Estimates for ideal, clean interfaces

With ML-estimated r²SCAN+rVV10, we obtain for P6/mmm MgB2(10-10) on Pm-3m LaPd3(111) a work of separation of 3.25 J/m².

With ML-estimated r²SCAN+rVV10, we obtain for Cmcm YGe3(010) on P4/nmm AgLaOS(102) (remark: this method failed a lab check: work of separation) a work of separation of 1.7 J/m².